Formula; Space group; System; Functional; Result
F4MgPb; Cmc21; temperature: 300; ML-r2SCAN; average lattice thermal conductivity κ_L at 300 K without isotope scattering (Boltzmann transport equation, r2SCAN) 1.22 W m-1 K-1
Cl5PdRa; Immm; -; ML-r²SCAN+rVV10; B_0 29.7 GPa
MgS2; P21/c; -; ML-r2SCAN; ε_∞ 5.04
AlAs3Se6Tl2Zn6; Imm2; -; ML-r2SCAN; formation energy from the elements -0.62 eV per atom